crystal	space group	case	functional	migration energy barrier [eV]
orthorhombic ZnCrN₂	#33	Vac_Zn migration, path: the easiest	ML-r²SCAN on a learned potential's paths	0.94